Approximate values: calculated results with some random noise added.

The approximate hybrid DFT (HSE06) number for the valence band step from InP to In₀.₅Al₀.₅As of the In₀.₅Al₀.₅As/InP(001) heterojunction is about 0.26 eV.
The approximate DFT (r2SCAN) result for the valence band step from Si to Ge of the junction formed by a layer of Ge on (111)-oriented Si is about 0.94 eV.
Within the approximate DFT (r2SCAN) approximation, the valence band step from GaAs to Al₀.₂₅Ga₀.₇₅As for the Al₀.₂₅Ga₀.₇₅As/GaAs(001) heterojunction takes the value about -0.1 eV.
Result for the In₀.₂₅Ga₀.₇₅N/GaN(0001) heterojunction, approximate DFT (r2SCAN) level, valence band step from GaN to In₀.₂₅Ga₀.₇₅N: 0.3 eV.
The approximate hybrid DFT (HSE06) functional places the valence band step from InP to In₀.₅Al₀.₅As for the In₀.₅Al₀.₅As/InP(001) heterojunction at about 0.3 eV.
